Surrogate-model predictions

Ta(110) on Nb-ended Nb2AlC(0001) (211 MAX structure)
functional: surrogate r2SCAN+rVV10
remark: this method has passed no lab check, and failed one on pairs that react
work of separation: 5.45 J/m²

Pm-3m RuAl(111) on R-3m Y2C(0001)
functional: surrogate r2SCAN+rVV10
work of separation: 3.52 J/m²

orthorhombic BaSiO3(001) on wurtzite CuI(10-10)
functional: surrogate r2SCAN+rVV10
work of separation: 0.24 J/m²

Immm V3B4(001) on P63/mmc AuSn(0001)
functional: surrogate r2SCAN+rVV10
work of separation: 3.35 J/m²

Fm-3m Ag(100) on I4/mmm Th2N2Te(103)
functional: surrogate r2SCAN+rVV10
remark: this method failed a lab check: work of separation
work of separation: 1.1 J/m²

rhombohedral NaHF2(01-12) on cubic TiCoSb(110)
functional: surrogate r2SCAN+rVV10
work of separation: 0.5 J/m²

cubic NaBr(110) on double perovskite Ca3WO6(10-1)
functional: surrogate r2SCAN+rVV10
work of separation: 0.96 J/m²

hexagonal Zr5Ge3(10-10) on bcc Mo(110)
functional: surrogate r2SCAN+rVV10
work of separation: 4.62 J/m²